Properties predicted by machine learning for materials that may not exist:

Dy2O2Se (P-3m1)
functional: ML-r2SCAN
zero point energy: 46.2 meV/atom

C3 Ca3 Se1 (P1)
functional: ML-r2SCAN
zero point energy: 66.9 meV/atom

Bi1 Cl3 O6 Ra3 V1 (Pnma)
functional: ML-r2SCAN+rVV10
zero point energy: 45.9 meV/atom

Ir1 S9 V3 (P1̄)
functional: ML-r2SCAN
zero point energy: 48.4 meV/atom